Surrogate-model predictions

Calculations on ScB$_2$ (11$\bar{2}$0) covered by TaRu (110) with ML-predicted r²SCAN+rVV10 yield a work of interfacial separation of 4.78 J/m².
With ML-predicted r²SCAN+rVV10, we obtain for P-62m TaN(10-10) on I4/mcm Ni2B(101) a work of interfacial separation of 3.81 J/m².
Calculations on P-6m2 ZrTe(10-10) on Cmcm ZrSi2(001) with ML-predicted r²SCAN+rVV10 yield a work of interfacial separation of 0.74 J/m².
With ML-predicted r²SCAN+rVV10, we obtain for Ca (001) on a LiTaO$_3$ (10$\bar{1}$0) substrate (remark: this method failed a lab check: a work of adhesion's change between two substrates) a work of separation (WoS) of 1.4 J/m².
Calculations on Fm-3m NaF(100) on P-3m1 HfSe2(0001) with ML-predicted r²SCAN+rVV10 yield a work of interfacial separation of 0.27 J/m².
Calculations on Pt$_2$B (0001) covered by ZrTe (10$\bar{1}$1) with ML-predicted r²SCAN+rVV10 yield a work of interfacial separation of 3.27 J/m².
With ML-predicted r²SCAN+rVV10, we obtain for ThS$_2$ (100) covered by Ti$_3$AlN (100) (remark: this method failed a lab check: work of separation) a work of interfacial separation of 2.26 J/m².
With ML-predicted r²SCAN+rVV10, we obtain for TeO$_2$ (110) covered by CaWO$_4$ (112) a work of interfacial separation of 0.75 J/m².